Estimates, from a fitted model

Key facts about monoclinic Sc₆N₅ (C2/m, no. 12)
• ML-estimated maximum zone-centre phonon frequency: 537 cm⁻¹
Key facts about K₅Sb₃Si
• ML-estimated maximum zone-centre phonon frequency: 396 cm⁻¹